Estimates for ideal, clean interfaces

At the estimated r2SCAN+rVV10 level, PaN (100) with a ScNi₂ (100) overlayer shows a work of separation W_sep of 3.4 J/m2. According to estimated r2SCAN+rVV10, ScRh₃ (111) with a ThRh₃ (100) overlayer has a work of separation W_sep of 4.2 J/m2. At the estimated r2SCAN+rVV10 level, I4/mmm TiGa3(112) on P42/nmc ZrO2(100) (remark: this method failed a lab check: work of separation) shows a work of separation W_sep of 1.3 J/m2. According to estimated r2SCAN+rVV10, the Sn (100)/Li₃PO₄ (010) interface (remark: this method failed a lab check: a work of adhesion's change between two substrates) has a work of separation W_sep of 0.3 J/m2. At the estimated r2SCAN+rVV10 level, LiAlSi (100) with a SrNbO₃ (101) overlayer (remark: this method failed a lab check: work of separation) shows a work of separation W_sep of 2.2 J/m2. According to estimated r2SCAN+rVV10, TaRuSb (110) with a PdHg (110) overlayer (remark: this method failed a lab check: work of separation) has a work of separation W_sep of 2.4 J/m2. At the estimated r2SCAN+rVV10 level, La₂Zr₂O₇ (110) with a NiSb₂ (010) overlayer (remark: this method failed a lab check: work of separation) shows a work of separation W_sep of 0.7 J/m2. According to estimated r2SCAN+rVV10, Ag₂O (110) with a TaSi₂ (101̄0) overlayer (remark: this method failed a lab check: work of separation) has a work of separation W_sep of 3.4 J/m2. At the estimated r2SCAN+rVV10 level, CaIn₂P₂ (0001) with a Cu (110) overlayer (remark: this method failed a lab check: work of separation) shows a work of separation W_sep of 2.4 J/m2. According to estimated r2SCAN+rVV10, P4/mbm YB4(100) on P4/nmm BiOI(001) (remark: this method failed a lab check: work of separation) has a work of separation W_sep of 0.5 J/m2. According to estimated r2SCAN+rVV10, LiI (100) with a Se (101̄0) overlayer has a work of separation W_sep of 0.2 J/m2. According to estimated r2SCAN+rVV10, TiB (210) with a WC (101̄0) overlayer has a work of separation W_sep of 4.9 J/m2. According to estimated r2SCAN+rVV10, Bi₂GeO₅ (100) with an Ir₃Si (110) overlayer (remark: this method failed a lab check: work of separation) has a work of separation W_sep of 2.8 J/m2. At the estimated r2SCAN+rVV10 level, PtCoO₂ (0001) with an InTe (111) overlayer shows a work of separation W_sep of 3.2 J/m2. At the estimated r2SCAN+rVV10 level, SrSe (100) with a Hf (101̄0) overlayer (remark: this method failed a lab check: work of separation) shows a work of separation W_sep of 1.1 J/m2. According to estimated r2SCAN+rVV10, HfSiO₄ (110) with a Hf (101̄0) overlayer (remark: this method failed a lab check: work of separation) has a work of separation W_sep of 2 J/m2. At the estimated r2SCAN+rVV10 level, Fm-3m Ca(110) on Pm-3m Sc3InN(110) shows a work of separation W_sep of 1.4 J/m2. At the estimated r2SCAN+rVV10 level, SrNb₄O₆ (001) with a CoSi (100) overlayer shows a work of separation W_sep of 1.8 J/m2. According to estimated r2SCAN+rVV10, Hf₂Ge (101) with a CoSi₂ (111) overlayer has a work of separation W_sep of 3.3 J/m2. According to estimated r2SCAN+rVV10, NdZn (111) with a Na (111) overlayer has a work of separation W_sep of 1 J/m2. According to estimated r2SCAN+rVV10, Ir₃Si₄ (100) with a TaO₂ (100) overlayer has a work of separation W_sep of 1.6 J/m2. According to estimated r2SCAN+rVV10, OsP₂ (101) with a FeAl₃Si₂ (001) overlayer (remark: this method failed a lab check: work of separation) has a work of separation W_sep of 3.1 J/m2. According to estimated r2SCAN+rVV10, Li₂Te (111) with a Pd₂B (010) overlayer (remark: this method failed a lab check: work of separation) has a work of separation W_sep of 1.1 J/m2. At the estimated r2SCAN+rVV10 level, CaCO₃ (0001) with a LaCu₂ (0001) overlayer (remark: this method failed a lab check: work of separation) shows a work of separation W_sep of 0.8 J/m2. At the estimated r2SCAN+rVV10 level, As₂Te₃ (001) with a NbRh₃ (100) overlayer (remark: this method failed a lab check: work of separation) shows a work of separation W_sep of 3.2 J/m2. According to estimated r2SCAN+rVV10, the Au (001)/TiAl-terminated Ti₃AlC (111) interface (remark: this method has passed no lab check, and failed one on pairs that react) has a work of separation W_sep of 3.9 J/m2. According to estimated r2SCAN+rVV10, I4/mmm Pt2Si(112) on P63mc BeO(10-10) (remark: this method failed a lab check: work of separation) has a work of separation W_sep of 0.7 J/m2. At the estimated r2SCAN+rVV10 level, ScNi₂ (111) with a Ta₃AlC₂ (0001) overlayer shows a work of separation W_sep of 5 J/m2. According to estimated r2SCAN+rVV10, HfN (100) with a HfTe₃ (001) overlayer has a work of separation W_sep of 1.4 J/m2. According to estimated r2SCAN+rVV10, SrCN₂ (112̄0) with a CoPt (100) overlayer (remark: this method failed a lab check: work of separation) has a work of separation W_sep of 1 J/m2. According to estimated r2SCAN+rVV10, ZrGe₂ (021) with a Co₂Si (101) overlayer has a work of separation W_sep of 3.6 J/m2. According to estimated r2SCAN+rVV10, GaSb (110) with a Pd₃B (001) overlayer (remark: this method failed a lab check: work of separation) has a work of separation W_sep of 1.9 J/m2.